Predictions of a model fitted to DFT for real and hypothetical materials (not first-principles results)

the interface of Ge with InxAl1−xAs (x = 0.125) on a (001) Si substrate was studied in ML-HSE06+SOC (remark: this method failed a lab check), where its valence band offset of Ge with respect to In0.125Al0.875As equals 1.08 eV. Within ML-HSE06+SOC, In0.25Al0.75P/GaAs0.3125Sb0.6875 on GaAs(001) (remark: this method failed a lab check) is found to have a valence band offset of In0.25Al0.75P with respect to GaAs0.3125Sb0.6875 of -1.68 eV. the interface of InSb with InxAl1−xSb (x = 0.8125) on a (001) GaSb substrate was studied in ML-HSE06+SOC (remark: this method failed a lab check), where its valence band offset of InSb with respect to In0.8125Al0.1875Sb equals 0.14 eV. Within ML-HSE06+SOC, the interface of Al0.5Ga0.5As0.9375P0.0625 with MgS on a (001) GaAs substrate (remark: this method failed a lab check) is found to have a valence band offset of Al0.5Ga0.5As0.9375P0.0625 with respect to MgS of 2.40 eV. the interface of InxGa1−xP (x = 0.3125) with MgS on a (001) MgS0.75Te0.25 substrate was studied in ML-HSE06+SOC (remark: this method failed a lab check), where its valence band offset of In0.3125Ga0.6875P with respect to MgS equals 2.03 eV. In0.0625Al0.9375P/In0.0625Al0.9375As on Zn0.4375Mg0.5625S(110) was studied in ML-HSE06+SOC (remark: this method failed a lab check), where its valence band offset of In0.0625Al0.9375P with respect to In0.0625Al0.9375As equals -0.66 eV. the interface of InxGa1−xP (x = 0.9375) with GaAs0.3125P0.4375Sb0.25 on a (001) GaAs0.9375P0.0625 substrate was studied in ML-HSE06+SOC (remark: this method failed a lab check), where its valence band offset of In0.9375Ga0.0625P with respect to GaAs0.3125P0.4375Sb0.25 equals -0.47 eV. Within ML-HSE06+SOC, the interface of ZnxCd1−xSe (x = 0.375) with HgxCd1−xSe (x = 0.0625) on a (001) In0.4375Al0.5625As substrate (remark: this method failed a lab check) is found to have a valence band offset of Zn0.375Cd0.625Se with respect to Hg0.0625Cd0.9375Se of -0.12 eV. Within ML-HSE06+SOC, In0.625Al0.375As0.25P0.75/In0.875Ga0.125As0.1875P0.8125 on InP(001) (remark: this method failed a lab check) is found to have a valence band offset of In0.625Al0.375As0.25P0.75 with respect to In0.875Ga0.125As0.1875P0.8125 of -0.09 eV. Within ML-HSE06+SOC, the interface of InAs0.6875P0.25Sb0.0625 with AlxGa1−xSb (x = 0.4375) on a (001) InAs substrate (remark: this method failed a lab check) is found to have a valence band offset of InAs0.6875P0.25Sb0.0625 with respect to Al0.4375Ga0.5625Sb of -0.43 eV. Within ML-HSE06+SOC, the interface of InP with In0.1875Al0.8125As0.375Sb0.625 on a (110) GaSb substrate (remark: this method failed a lab check) is found to have a valence band offset of InP with respect to In0.1875Al0.8125As0.375Sb0.625 of -0.41 eV. MgS/In0.25Ga0.75As on GaAs(001) was studied in ML-HSE06+SOC (remark: this method failed a lab check), where its valence band offset of MgS with respect to In0.25Ga0.75As equals -2.47 eV. Within ML-HSE06+SOC, the interface of InxGa1−xSb (x = 0.5625) with InxAl1−xSb (x = 0.5) on a (001) InP substrate (remark: this method failed a lab check) is found to have a valence band offset of In0.5625Ga0.4375Sb with respect to In0.5Al0.5Sb of 0.27 eV. the interface of In0.4375Al0.0625Ga0.5As with Al0.4375Ga0.5625As0.3125Sb0.6875 on a (001) InP substrate was studied in ML-HSE06+SOC (remark: this method failed a lab check), where its valence band offset of In0.4375Al0.0625Ga0.5As with respect to Al0.4375Ga0.5625As0.3125Sb0.6875 equals -0.42 eV. Within ML-HSE06+SOC, the interface of Ge with InAs1−xPx (x = 0.875) on a (001) InP substrate (remark: this method failed a lab check) is found to have a valence band offset of Ge with respect to InAs0.125P0.875 of 0.96 eV. Al0.1875Ga0.8125As/In0.3125Al0.6875As on InP(001) was studied in ML-HSE06+SOC (remark: this method failed a lab check), where its valence band offset of Al0.1875Ga0.8125As with respect to In0.3125Al0.6875As equals 0.38 eV.